Compound; Symmetry; Case; Functional; Remark; Result
BiScTe3; R3m; Y at the Sc position (YSc); ML-DD-RSH-CAM; further charges may be stable; transition level above valence band (0/-1) 1.4 eV
film of Ir(001) on SrO-terminated SrTiO3(001); -; -; ML-r²SCAN+rVV10 with HSE06 band edges; -; electron barrier 1.0 eV
a-La0.76Al0.18P0.06Ox; -; -; ML-r²SCAN+rVV10; a learned potential made the glass; density 5.7 g/cm³
La3GaTe6; Cmc21; Te–Ga antisite pair, charge: 0; ML-r²SCAN+rVV10; -; energy to exchange two nearby atoms 2.7 eV
C24H10Cl4N2; C2/c; -; ML-r²SCAN+rVV10; -; hole mass 5 m_e
(11-20) VCr2Ga2SnO10 surface; R3; from the bulk band edges; ML-r²SCAN+U; -; ionization energy 6.1 eV
Li2SrCu2N2; I41/amd; -; ML-r2SCAN meta-GGA; -; estimated band gap 0.4 eV
Ga0.25Al0.75N/Al0.8125In0.1875N heterojunction on a (10−10) Al0.1875Ga0.8125N substrate; -; -; ML-HSE06+SOC; this method failed a lab check; electron barrier from the first layer into the second -0.6 eV
Pm-3m NdCd(100) on Cc Cu2GeS3(010); -; -; ML-r²SCAN+rVV10 with HSE06 band edges; "this method failed a lab check; 4f levels left out"; electron barrier 0.3 eV
amorphous Si73P18Co9 oxide; -; -; ML-r2SCAN meta-GGA; a learned potential made the glass; static dielectric constant 4.3
NaZn2(SeO3)2(OH); Pnma; -; ML-r2SCAN meta-GGA; -; hole mass 4 m_e
Ca3Pd4As4; Immm; -; ML-r2SCAN meta-GGA; -; plasma frequency 3.4 eV